# Estimates from a network trained on simulations

Compound  Theory  Unrelaxed interfacial cleavage energy [J/m2]
arsenene monolayer contacted by CoSi2(110)  ML-r2SCAN+rVV10  1.34
InSe monolayer contacted by Re(0001)  ML-r2SCAN+rVV10  2.33
WSi2N4 monolayer contacted by NbN(100)  ML-r2SCAN+rVV10  0.57
monolayer phosphorene on Rh(111)  ML-r2SCAN+rVV10  3.84
SnSe monolayer contacted by Cd(0001)  ML-r2SCAN+rVV10  0.56
PtSe2 monolayer contacted by NiSi2(110)  ML-r2SCAN+rVV10  0.50
α-In2Se3 monolayer (octahedral In down) contacted by Sb(01-12)  ML-r2SCAN+rVV10  0.36
monolayer BiOI on Sn(101)  ML-r2SCAN+rVV10  0.27
monolayer WSi2N4 on Ag(100)  ML-r2SCAN+rVV10  0.43
α-In2Se3 monolayer (octahedral In down) contacted by CoSi2(110)  ML-r2SCAN+rVV10  2.01
monolayer WS2 on Hf(0001)  ML-r2SCAN+rVV10  2.57
PtS2 monolayer contacted by Co(0001)  ML-r2SCAN+rVV10  1.61